# Predictions of a model fitted to DFT for real and hypothetical materials

CoNaGeF4 [Pmmn] was studied in ML-HSE06, where its estimated band gap equals 4.17 eV.
Within ML-G0W0 with spin-orbit coupling, Sc2Tl4Cu4Ge2Te10S [P21/c] is found to have an estimated band gap of 0.78 eV.
Within ML-HSE06, Pd9Bi4Cu27Al2Ta6 [P4/mmm] is found to have an estimated band gap of 0.00 eV.
Mo4Zn3Be12MgN16 [Cm] was studied in ML-HSE06, where its estimated band gap equals 1.73 eV.
Within ML-HSE06, CaNb2O6 (calcium metaniobate) [C2/c] is found to have an estimated band gap of 4.96 eV.
Within ML-HSE06, NpPtS4 [P2/m] is found to have an estimated band gap of 1.48 eV.
Within ML-HSE06, Rb3Au2Br [I4/mmm] is found to have an estimated band gap of 2.72 eV.
Within ML-HSE06, CuScCaTeS2 [Cmcm] is found to have an estimated band gap of 0.98 eV.
Within ML-HSE06, KTl4Te3O12 [Im-3m] is found to have an estimated band gap of 0.00 eV.
Within ML-HSE06, Ni5Se8 [F-43m] is found to have an estimated band gap of 0.00 eV.
Within ML-HSE06, InK3Br6 [P21/c] is found to have an estimated band gap of 4.08 eV.
CuV2BO5 [P21/c] was studied in ML-HSE06, where its estimated band gap equals 1.64 eV.
Within ML-HSE06, Cd2CaRb2CsF9 [P21/c] is found to have an estimated band gap of 6.27 eV.
Within ML-evGW0, PtCdCsS2 [Cmme] is found to have an estimated band gap of 1.63 eV.
BaNi2As2O8 [C2/c] was studied in ML-HSE06, where its estimated band gap equals 4.79 eV.
Within ML-HSE06, B10H16CdN2O4S4 [P-1] is found to have an estimated band gap of 4.29 eV.
C7H11PdI2As2 [R3] was studied in ML-HSE06, where its estimated band gap equals 2.07 eV.
Ga2Be3O6 [R3] was studied in ML-HSE06, where its estimated band gap equals 5.57 eV.
Ga2InZnAs3Te [Cmc21] was studied in ML-HSE06, where its estimated band gap equals 1.10 eV.
C8H21NO4S [C2] was studied in ML-DD-r2SCANH, where its estimated band gap equals 9.51 eV.
YBi2O4F [P21/c] was studied in ML-HSE06, where its estimated band gap equals 3.17 eV.
NbFeZn2O6 [P21/m] was studied in ML-HSE06, where its estimated band gap equals 3.57 eV.
Mo6Lu2Ba2Se2O27 [Pm] was studied in ML-HSE06, where its estimated band gap equals 4.28 eV.
PuTl2F6 [P42/mnm] was studied in ML-HSE06, where its estimated band gap equals 3.32 eV.